Estimates from a network trained on simulations for known or invented materials:

According to ML-DFT (r2SCAN), monoclinic Zn₆Ga₂B in C2/m, no. 12 has an imaginary part of the interband dielectric function at 1 eV of 47. At the ML-r²SCAN+U shifted to the HSE06 gap level, monoclinic SrNiSi₂O₆ in C2/c, no. 15 shows a double refraction for 589 nm light of 0.03. According to ML-r²SCAN with HSE06 band edges, a Ho atom occupying a Sr lattice site (HoSr) in cubic SrO in Fm3̄m, no. 225 (growth conditions giving the lowest defect formation energy) (remark: further charges may be stable) has a defect formation energy of the 0 charge state for E_F at the valence band edge of 0.9 eV. According to ML-DFT (r2SCAN), V2SnTeO6 in Pnn2 has a Pugh ratio (K/G) of 1.7. At the ML-DFT (r2SCAN) level, rhombohedral Y₂MnFeCo₂ in R3m, no. 160 shows a real part of the dielectric function at 633 nm of -1. According to ML-r²SCAN+rVV10, Ga(010) on NaTaO3(120) (orthorhombic perovskite structure) (remark: this method failed a lab check) has a contact angle of 117 degrees. According to ML-r²SCAN + spin-orbit coupling, monoclinic Tl₃CoS₄ in C2, no. 5 has a conduction-band spin-splitting constant α of 0.287 eV Å. According to ML-HSE06 + spin-orbit coupling, the junction between InAs and Zn₀.₈₁₂₅Cd₀.₁₈₇₅S₀.₂₅Se₀.₇₅ (substrate: GaSb(001)) has a predicted energy gap of InAs of 0.28 eV. At the ML-r²SCAN+rVV10 with HSE06 band edges level, the CuS(0001) [P6₃/mmc]/RbNdS₂(0001) [R3̄m] interface (remark: this method failed a lab check; 4f levels left out) shows a p-type Schottky barrier height of 0.4 eV. According to ML-r²SCAN+U, tetragonal CrTaMoO₆ in P4₂nm, no. 102 has a modulus of elasticity in tension of 285 GPa. At the ML-DFT (r2SCAN) level, orthorhombic NbO(AsO₄) in P2₁2₁2₁, no. 19 shows a ΔE(VB1–VB2) of 0.00 eV. According to ML-HSE06 + spin-orbit coupling, the junction between GaAs₀.₃₁₂₅P₀.₆₈₇₅ and In₀.₁₈₇₅Al₀.₂₅Ga₀.₅₆₂₅As₀.₄₃₇₅P₀.₅₆₂₅ (substrate: In₀.₃₁₂₅Al₀.₆₈₇₅P(001)) has a predicted energy gap of GaAs₀.₃₁₂₅P₀.₆₈₇₅ of 1.8 eV. According to ML-DFT (r2SCAN), tetragonal Y₂NiCu₃Al₄ in P4̄m2, no. 115 has a crystal binding energy relative to isolated atoms of 4.4 eV/atom. According to ML-hybrid DFT (HSE06), orthorhombic SiAsS (010) in Pnna, no. 52 (from the bulk band edges) has an electron affinity (EA) of 3.5 eV. According to ML-r²SCAN+rVV10, orthorhombic BaCaMgSbP in Cmc2₁, no. 36 has a predicted derivative of the band gap with respect to ln V of 2.0 eV. According to ML-DD-r²SCANH, orthorhombic CdH₂ in Pbcn, no. 60 has a DD-r2SCANH minimum direct gap minus fundamental gap of 0.22 eV. At the ML-DFT (r2SCAN) level, Zr2TaC2Sb2 in R-3m shows a mean sound speed of 2.3 km/s. At the ML-DFT (r2SCAN) level, orthorhombic Ni₆PdAu in Pmmm, no. 47 shows a Poisson's ratio (μ) of 0.33. According to ML-r²SCAN + spin-orbit coupling, HfCd9Pt2Rh6O24 in I4/mmm has a conduction-band spin-splitting constant α of 0.000 eV Å. According to ML-hybrid DFT (HSE06), monoclinic Tl₃PaGe₂S₆ in C2/m, no. 12 has a predicted smallest direct band-gap energy E_g,dir of 2.1 eV. According to ML-DFT (r2SCAN), tetragonal Zr₄ZnGaSi in P4/mbm, no. 127 has a CIE 1976 lightness of 75. According to ML-DFT (r2SCAN), Y2ZrIn2Ga2 in I4/mmm has a resistivity × MFP, worst axis of 26 ×10⁻¹⁶ Ω m². At the ML-DFT (r2SCAN) level, Ti3ZnO in Cmcm shows a smallest principal Drude plasma energy ħω_p of 2.0 eV. According to ML-DFT (r2SCAN), tetragonal Pd₁₂AuIn₃ in P4/mmm, no. 123 has a reflectivity (633 nm) of 63 %. According to ML-DFT (r2SCAN), cubic V₆AlAs in Pm3̄, no. 200 has a crystal binding energy relative to isolated atoms of 4.7 eV/atom. According to ML-DFT (r2SCAN), Ca2Au2Sn in P4/mbm has an elastic constant C12 of 48 GPa. According to ML-r²SCAN+rVV10 and r²SCAN, rhombohedral CdSbPSe in R3m, no. 160 has a mean longitudinal optical phonon energy of 23 meV. At the ML-DFT (r2SCAN) level, orthorhombic Zr₃GaO in Cmcm, no. 63 shows an imaginary part of the interband dielectric function at 0.5 eV of 42. According to ML-DFT (r2SCAN), cubic YHf₆Ni₈Pt₈W in F4̄3m, no. 216 has a transverse sound velocity of 2.2 km/s. According to ML-r²SCAN+U+rVV10, Na2MgMnCl6 in P-3m1 (at 300 K) has a lattice thermal conductivity of a polycrystal with 100 nm grains of 1.2 W/m-K. At the ML-DFT (r2SCAN) level, trigonal In₂NbPt₃ in P3̄m1, no. 164 shows an unscreened free-electron (Drude) plasma energy of 3.8 eV. According to ML-DFT (r2SCAN), In4IrO5 in P21/c has a Fermi-level spin polarization magnitude of 9 %.